These notes report only estimates from a machine-learned model of what the named methods would give, not calculations or measurements. Some random noise has been added.

Entry for an interstitial O atom sitting between the PdCoO2 film and the Si(111) surface (remark: an idealized interface): ML-estimated r2SCAN dopant segregation energy = -2.1 eV.
Entry for the interface between Sb(0001) and bixbyite-type Sc2O3(110) containing a sheet density of 7.3e14 H atoms per cm² (remark: not checked against measurements): ML-estimated r2SCAN relaxed separation energy per unit area = 0.4 J/m².
This section concerns Cl substituting for P next to interstitial S in InP, whose pair dissociation energy (energy needed to split the neutral pair into isolated neutral defects) in ML-estimated HSE06 is 2.0 eV.
System: interstitial vanadium and Ta substituting for Ge on neighbouring sites in rutile GeO2; functional: ML-estimated HSE06; neutral complex binding energy: about -0.1 eV.
In this work, the dopant segregation energy (positive if the dopant prefers the semiconductor interior to every interface site) for the amorphous SiO2/Ge(001) interface with W at an interstitial site (remark: an idealized interface; a learned potential made the glass) at the ML-estimated r2SCAN level is about -0.4 eV.
For Y(0001) deposited over 6.8 N atoms per square nanometre on rock salt-type MgO(001) (remark: not checked against measurements), the interfacial work of separation expected from ML-estimated r2SCAN is 0.45 J/m2.
In the case of a vacancy with three As and one C on neighbouring lattice sites in silicon (remark: all defects neutral), the overall binding energy from ML-estimated HSE06 is about 5.75 eV.
Property: relaxed work of separation; system: Ce(001)/Ta2C(01-11) (anti-CdI2 structure) with C at a dose of 7.7e14 cm^-2 between film and substrate (remark: not checked against measurements); ML-estimated r2SCAN value: 3.1 J/m2.
According to ML-estimated r2SCAN, the interface segregation energy for an interstitial Ni atom at the plane of contact between WSi2 (MoSi2 type) and SiGe(001) (remark: an idealized interface) equals about -1.9 eV.
